# Approximate values from a learned model for known or invented materials

| Formula | Space group | System | Method | Remark | Result |
|---|---|---|---|---|---|
| SbTe4 | P4/mcc | - | ML-r²SCAN | - | modulus of rigidity (G) 13 GPa |
| SrNbSbO6 | P-31c | - | ML-r²SCAN | - | estimated band-gap energy 3.3 eV |
| Sr3Sc2P4 | C2/c | - | ML-r²SCAN | - | isotropic average of the lattice thermal conductivity tensor at room temperature without isotopic disorder (phonon Boltzmann equation, r2SCAN meta-GGA) 2.1 W/m·K |
| Sc4Ti2O3N3 | P-3m1 | - | ML-r²SCAN | - | modulus of rigidity (G) 142 GPa |
| ML α-In2Se3 (octahedral In down) contacted by VN(100) | - | - | ML-r2SCAN+rVV10 | - | work per unit area to rigidly separate the interface 0.8 J m⁻² |
| amorphous Zr23Te77 | - | - | ML-r2SCAN+rVV10 | a learned potential made the glass | mass density 5.5 g/cm³ |
| SrVOSe2 | C2/m | - | ML-r²SCAN | - | plasma energy 1.4 eV |
| amorphous Fe14Sb6Te53Se27 | - | - | ML-r2SCAN with HSE06's shift | a learned potential made the glass; this method failed a lab check | estimated Tauc gap energy E_T 0.8 eV |
| Ba3Al2O6 | R3c | - | ML-HSEsol | - | heat of formation -3.0 eV per atom |
| HgGaAlGeAs4 | Imm2 | - | ML-r²SCAN | - | modulus of rigidity (G) 38 GPa |
| dysprosium orthogallate(112) surface | Pnma | - | ML-r2SCAN+rVV10 | - | surface energy 1.7 J m⁻² |
| Ge/Ga0.125In0.875P on a (001) GaAs substrate | - | - | ML-HSE06+SOC | this method failed a lab check | ΔE_c (In0.875Ga0.125P relative to Ge) -0.1 eV |
| Sr4LiSnAs3HN | P6_3mc | - | ML-r²SCAN | - | hole effective mass 0.7 mₑ |
| Na2Zn6Te3Br12 | I-4 | - | ML-r2SCAN+rVV10 | - | isotropic average of the lattice thermal conductivity tensor at room temperature without isotopic disorder (phonon Boltzmann equation, r2SCAN meta-GGA) 0.4 W/m·K |
| Ca11CoO12 | Cm | - | ML-PBEsol | - | bulk modulus B 116 GPa |
| Sr2Mg3Se5 | Pmmm | - | ML-r²SCAN | - | heat of formation -1.7 eV per atom |
| melt-quenched amorphous Ge-Se-S-Te (24 at.% Se, 21 at.% S and 14 at.% Te, balance Ge) | - | - | ML-r2SCAN+rVV10 | a learned potential made the glass | formation energy per atom -0.1 eV per atom |
| Y2Si(10-1) surface | C2/m | - | ML-r²SCAN | - | work function 3.0 eV |
| amorphous Si62Ti17Hf14K7 oxide | - | - | ML-r²SCAN | a learned potential made the glass | zero-frequency dielectric constant 6.9 |
| ML BiOBr contacted by NbSe2 | - | - | ML-r2SCAN+rVV10 | - | work per unit area to rigidly separate the interface 0.2 J m⁻² |
| BaP8 | P-1 | C replacing P (CP), in the growth that favours it most | ML-r2SCAN with HSE06 band edges | further charges may be stable | formation energy with the Fermi level at midgap 1.7 eV |
| Sc2CuAl3 | P6_3/mmc | - | ML-r²SCAN | - | estimated band-gap energy 0.0 eV |
| Ag(001)–LaOCl(001) interface | - | - | ML-r2SCAN+rVV10 with HSE06 band edges | - | Schottky barrier height for electrons 1.4 eV |
| melt-quenched amorphous SiAlTaScON (15.9 at.% Si, 13 at.% Al, 3.6 at.% Ta, 3.6 at.% Sc, 60 at.% O and 3.8 at.% N) | - | - | ML-HSE06 | a learned potential made the glass | estimated bandgap with tail states 4.8 eV |
| Ba2HgN2 | I4/mmm | - | ML-HSE06 | - | estimated band-gap energy 1.1 eV |
| Fm-3m Rb2O(111) covered by Pm-3m ZrRu(100) | - | - | ML-r2SCAN+rVV10 with HSE06 band edges | this method failed a lab check | Schottky barrier height for electrons 1.4 eV |
| Sc3ZrIn | C2/m | - | ML-r²SCAN | - | plasma energy 2.0 eV |
| Sr3Mo4O11 | P-1 | - | ML-r²SCAN | - | ε_s 24 |
| HfIrBi | F-43m | - | ML-r2SCAN+rVV10 | - | bulk modulus B 153 GPa |
| LiGd4H3Cl8 | Pm | (011) surface, from the bulk band edges | ML-r²SCAN | - | valence band maximum below the vacuum level 3.7 eV |
| melt-quenched amorphous Se-P-S-Bi (26 at.% P, 25 at.% S and 12 at.% Bi, balance Se) | - | - | ML-r2SCAN+rVV10 | a learned potential made the glass | E-modulus 17 GPa |
| Rh8SnBi2 | C2/m | - | ML-HSE06 | - | estimated band-gap energy 0.0 eV |